ML-r2SCAN+rVV10 gives RuAl(110) on RhSi(110) (FeSi structure) (remark: this method failed a lab check) a work of separation of 3.63 J/m².
ML-r2SCAN+rVV10 gives a RuAl(110)/HfSiO₄(100) stack (remark: this method failed a lab check) a work of separation of 1.08 J/m².
ML-r2SCAN+rVV10 gives Bi(0001) on SrO(001) (rock salt structure) (remark: this method failed a lab check) a work of separation of 0.36 J/m².
ML-r2SCAN+rVV10 gives a Ni(001)/CaTiO₃(001) stack (remark: this method failed a lab check) a work of separation of 1.58 J/m².